Estimates from a network trained on simulations for real and hypothetical materials (not simulated directly).

1. cubic ZnPuF6 [Fm-3m]: ML-r²SCAN minimum lattice contribution to the thermal conductivity 0.793 W/m-K